Ti2NbAlV2Zn6 in P-1; ML-r2SCAN; ε2 at 1.25 eV excluding the intraband (Drude) term: 30.0